Approximate values from a learned model for possibly hypothetical materials (not calculations):

## Li2Sc4SiSb8O21 in C2/c, #15
ML-DFT-r2SCAN results
average linear thermal expansivity at room temperature: 6.9 ×10⁻⁶ K⁻¹

## interface of β-(AlxIn1−x)2O3 (x = 0.75) with β-(AlxGa1−x)2O3 (x = 0.25), pseudomorphic on β-AlGaO3(−201)
an ML model of a dielectric-dependent hybrid with spin–orbit coupling results
remark: this method failed a lab check
band offset CBM(β-Al0.5Ga1.5O3) − CBM(β-Al1.5In0.5O3): -0.56 eV

## FeAl2S4(110) in I-42m, #121, from the bulk band edges
ML-DFT-HSE06 results
ionization potential: 6.74 eV

## K15In3SnSb2Se17 in C2/m, #12
ML-HSE06+D3 results
estimated energy gap: 2.42 eV

## C14H15IO4S in P-1, #2, H monovacancy (VH), Δμ at the growth limit of lowest defect ΔHf
ML-r²SCAN with HSE06 band edges results
remark: further charges may be stable
midgap formation energy: 1.51 eV

## amorphous HfO2 with a Rh3Y metal gate
ML-DFT-r2SCAN results
remark: a learned potential made the glass
rigid work of separation: 3.00 J/m²

## YCu2ScSe4 in P3m1, #156, interstitial H (H_i)
an ML model of the study of a defect (r²SCAN, against HSE06's band edges) results
remark: further charges may be stable
defect formation energy (DFE) with EF at the center of the band gap, under defect-favoring growth conditions: 1.72 eV

## a-Si17Te12Se71 (at.%)
ML-r²SCAN+rVV10 results
remark: a learned potential made the glass
tensile modulus: 12.7 GPa

## RbBaLuIrO6 in P2_1, #4
ML-DFT-r2SCAN results
electron band mass: 1.36 m₀

## ML MoSe2/Pt(111) interface
ML-r²SCAN+rVV10 with HSE06 band edges results
remark: this method failed a lab check
n-type barrier height: 1.02 eV

## interface of LaxY1−xScO3 (x = 0.5) with SrSnO3, pseudomorphic on Sr0.5Ca0.5ZrO3(001)
an ML model of a dielectric-dependent hybrid with spin–orbit coupling results
remark: this method failed a lab check
band offset CBM(SrSnO3) − CBM(La0.5Y0.5ScO3): -2.67 eV

## BiWSbO6 in Pca2_1, #29, Br-on-O substitution (BrO)
an ML model of the study of a defect (r²SCAN, against HSE06's band edges) results
remark: further charges may be stable
defect formation energy (DFE) with EF at the center of the band gap, under defect-favoring growth conditions: 1.36 eV